According to ML-r²SCAN, a (311) slab of Sc$_3$Zn$_3$O in #227 has a surface energy of 1.56 J/m2.

According to ML-r2SCAN with HSE06 band edges, substitutional lithium on the strontium site in SrCa$_4$O$_5$ in #12 (in the growth that favours it most) (remark: further charges may be stable) has an energy of defect formation with the Fermi level at the gap centre of -0.16 eV.

According to ML-r2SCAN+rVV10, Na$_5$PbIn$_3$F$_{18}$ in #150 has a predicted E$_{gap}$ of 3.93 eV.

According to ML-r²SCAN, CrTi$_6$Ir$_2$ in #12 has an ω$_p$ of 2.91 eV.

At the ML-r²SCAN level, CrCd2InCuPd2F13 in R3 shows a static ε$_r$ of 9.5.

At the ML-r2SCAN+rVV10 level, melt-quenched amorphous Ta$_2$O$_5$-Y$_2$O$_3$ (46 mol% Y$_2$O$_3$, balance Ta$_2$O$_5$) (remark: a learned potential made the glass) shows a Young's modulus E of 105 GPa.

At the ML-r²SCAN level, amorphous As56P20Fe24 (remark: a learned potential made the glass) shows a DC dielectric constant of 19.1.

At the ML-r²SCAN level, Y$_3$Ga$_3$CuGe$_2$ in #189 shows a G of 42.8 GPa.

At the ML-r2SCAN+rVV10 with HSE06 band edges level, a native platinum interstitial in Y$_2$Pt$_2$S$_7$ in #227 (remark: further charges may be stable) shows a (+1/0) charge transition level above the VBM of 0.94 eV.

According to ML-r²SCAN, Au in Al at 500 K has a Gibbs energy of GB segregation of -0.45 eV.

According to ML-RPBE, a (310) slab of Zr$_6$As$_2$O in #12 has a N adsorption energy (RPBE) of -3.03 eV.

At the ML-r2SCAN+rVV10 level, a (210) slab of Ta$_{21}$Se$_4$S$_3$ in #25 shows a surface energy of 1.83 J/m2.

According to ML-HSE06+D3, MnO$_3$Br in #36 has a predicted E$_{gap}$ of 1.82 eV.

According to ML-r2SCAN+rVV10, tetragonal HfO$_2$(100) on a GaAs(111)B substrate (remark: this method failed a lab check) has a W$_{sep}$ of 1.24 J/m2.

According to ML-r²SCAN, In$_4$As$_3$Ir$_6$Au in #59 has a bulk modulus B$_0$ of 164 GPa.

At the ML model of a dielectric-dependent hybrid with spin–orbit coupling level, the β-Ga$_{1.75}$In$_{0.25}$O$_3$–β-Ga$_{0.75}$Al$_{1.25}$O$_3$ heterointerface on a (010) β-AlIn$_{0.25}$Ga$_{0.75}$O$_3$ substrate (remark: this method failed a lab check) shows a VBO (β-In$_{0.25}$Ga$_{1.75}$O$_3$ − β-Al$_{1.25}$Ga$_{0.75}$O$_3$) of 0.04 eV.

According to ML-r2SCAN+rVV10 with HSE06 band edges, ML antimonene/Ag(111) (remark: this method failed a lab check) has a φ$_{Bn}$ of 0.59 eV.

At the ML-r2SCAN+rVV10 level, C$_8$H$_{10}$N$_2$O$_7$Se in #67 shows a hole effective mass m$_h$* of 5.2 m0.

According to ML-r2SCAN+U, KCrO(P$_2$O$_7$) in #14 has a hole effective mass m$_h$* of 9.2 m0.

According to ML-r²SCAN, Ac$_{10}$La$_4$Bi$_4$O$_{27}$ in #2 has a static ε$_r$ of 23.1.

At the ML-HSE06+D3 level, KNaMoS$_4$ in #11 shows a formation energy from the elements of -0.98 eV/atom.

According to ML-r²SCAN, Co3NiGe8 in Pm-3m has a mean linear CTE at 300 K of 12.0 ppm/°C.

At the ML-r²SCAN level, an ErSi/Ge(111) Schottky contact shows an interfacial energy γ of 0.16 J/m2.

At the ML-r²SCAN level, La$_4$YTi$_4$C$_{10}$ in #107 shows a formation energy from the elements of -0.45 eV/atom.